## NiV(AsO4)2 (P21/m)
ML-r2SCAN+U results
∂Eg/∂p: -11 meV/GPa

## Ca1 Li1 P1 Se4 (No. 142)
ML-r2SCAN results
∂Eg/∂p: -40 meV/GPa

## ordered Sr0.5Ca0.5CdO2 (No. 65)
ML-r2SCAN results
∂Eg/∂p: 33 meV/GPa

## Sr5Co5O14 (C2)
ML-r2SCAN+U results
∂Eg/∂p: -17 meV/GPa

## Cl1 Ge2 H14 In1 N2 O7 Si3 (No. 2)
ML-r2SCAN+rVV10 results
∂Eg/∂p: -24 meV/GPa

## Cs4Ta4SbO7F15 (Imma)
ML-r2SCAN results
∂Eg/∂p: 44 meV/GPa

## Br6 Ga1 Rb2 Sc1 (No. 148)
ML-r2SCAN+rVV10 results
∂Eg/∂p: -191 meV/GPa

## CaZnTe2 (Pmn21)
ML-r2SCAN+rVV10 results
∂Eg/∂p: -7 meV/GPa

## Ba1 Cu1 F7 Mg1 (No. 14)
ML-r2SCAN results
∂Eg/∂p: -1 meV/GPa

## Ag1 Ba1 S2 Sc1 Se1 (No. 63)
ML-r2SCAN results
∂Eg/∂p: -6 meV/GPa

## Ba3 Mg1 O9 Sb2 (No. 164)
ML-r2SCAN results
∂Eg/∂p: 60 meV/GPa